the Td-WTe2/ML PtSe2 contact was studied in ML-r2SCAN+rVV10 with HSE06 band edges (remark: this method failed a lab check), where its φ_Bn equals 0.74 eV.
Within ML-r2SCAN+rVV10, the PrH2(111)/Cu2SiS3(010) interface (remark: this method failed a lab check) is found to have a work of separation per unit area of 1.61 J m⁻².
Within ML-r2SCAN+rVV10, monoclinic BaSrGa4B4O14 (#14) is found to have a formation energy of -2.61 eV atom⁻¹.
Within ML-r2SCAN+rVV10, the Pt(100)/Ag3PS4(010) interface (remark: this method failed a lab check) is found to have a work of separation per unit area of 2.03 J m⁻².
Within ML-r2SCAN, quasi-harmonic to first order, hexagonal Sr7H2F12 (#174) is found to have a r2SCAN-calculated average linear thermal expansivity at room temperature of 19.3 ×10⁻⁶ K⁻¹.
Within ML-r2SCAN+rVV10, a neutral Se vacancy in Sc3Cd6AgAs4Se9 (I-4) (Se-rich) is found to have an E_f of 2.50 eV.
Within an ML model of a dielectric-dependent hybrid + SOC, Sr0.5Pb0.5Zr0.75Sn0.25O3/BaGe0.5Sn0.5O3, pseudomorphic on LaAl0.5Y0.5O3(001) (remark: this method failed a lab check) is found to have a barrier height for holes going from Sr0.5Pb0.5Zr0.75Sn0.25O3 to BaSn0.5Ge0.5O3 of 0.98 eV.
CrMn in contact with a-ZrO2 was studied in ML-r²SCAN (remark: a learned potential made the glass), where its work of separation W_sep without relaxation equals 3.15 J m⁻².
cubic K2PrZr(PO4)3 (#198) was studied in ML-r²SCAN (remark: without LO-TO splitting), where its top zone-centre optical mode equals 1190 cm^-1.
orthorhombic LaYO3 (lanthanum yttrium oxide) (#73) was studied in ML-r²SCAN (remark: without LO-TO splitting), where its top zone-centre optical mode equals 563 cm^-1.
Within ML-r2SCAN+rVV10 with HSE06 band edges, P_F in rhombohedral C9H12F9OP (#161) (remark: further charges may be stable) is found to have an acceptor ionization energy (0/1−) of 4.61 eV.
orthorhombic AgSb6O15F (#19) was studied in ML-HSE, where its estimated bandgap equals 1.82 eV.
Within ML-r²SCAN, Sn in dilute solid solution in hexagonal Rh (rhodium) (#194) is found to have an impurity solution energy relative to its pure element of -0.65 eV.
Within ML-r²SCAN, Ta5Zn2In3O19 (P4/m) is found to have a r2SCAN-calculated ε_inf of 4.81.
Within ML-r2SCAN+rVV10, the Si3Ge(112) [diamond structure (110)]/4H SiC(0001)A interface (remark: this method failed a lab check) is found to have a work of separation per unit area of 3.61 J m⁻².
Within ML-r2SCAN+rVV10 with HSE06 band edges, the MgGeP2(001)/CuInTe2(110) heterointerface is found to have a barrier height for holes going from MgGeP2 to CuInTe2 of -0.53 eV.
Within ML-r2SCAN+rVV10, the (01-12) surface of rhombohedral GeS2 (germanium disulfide) (#161) is found to have an ionization potential (IP) of 6.29 eV.
amorphous SiAsSe (atomic ratio Si:As:Se = 10:17:73) was studied in ML-HSE (remark: a learned potential made the glass), where its estimated band gap (tail states excluded) equals 2.37 eV.
monoclinic Rb2YSbTe4 (#10) was studied in ML-r2SCAN+rVV10, where its estimated bandgap equals 1.46 eV.
Within ML-r²SCAN, the (201) surface of orthorhombic ScCuTl (#62) is found to have an E_vac − E_F of 3.77 eV.
Within ML-r2SCANh, orthorhombic La2CuO4 (lanthanum cuprate) (#62) is found to have a high-frequency dielectric constant ε_∞ of 4.31.
A dilute Rh solute in In (P6/mmm) was studied in ML-r²SCAN, where its impurity solution energy relative to its pure element equals -0.31 eV.
Within ML-r²SCAN, the (-111) surface of triclinic K2Zn21Se22 (#1) is found to have a surface energy γ of 0.36 J m⁻².
Within ML-HSE, rhombohedral H2BaCr2O8 (#166) is found to have an estimated bandgap of 4.17 eV.